# ML estimates for materials that may not exist (not first-principles results)

Calculations on Y on O's site in Lu2Se2O7 in P21/c with ML-HSE06 (remark: further charges may be stable) yield a (-/0) acceptor level above the valence band of 3.38 eV.

Calculations on the point defect Al_{Mg} in rhombohedral Mg2BrCl3 in R-3m, No. 166 with ML-r2SCAN+rVV10 with HSE06 band edges (remark: further charges may be stable) yield a (-/0) acceptor level above the valence band of 5.21 eV.

Calculations on P on S's site in GeS2 in I41/acd with ML-HSE06 (remark: further charges may be stable) yield a (-/0) acceptor level above the valence band of 1.82 eV.

Calculations on the point defect C_{O} in orthorhombic SnBeO3 in Cmcm, No. 63 with ML-r2SCAN with HSE06 band edges (remark: further charges may be stable) yield a (-/0) acceptor level above the valence band of 3.06 eV.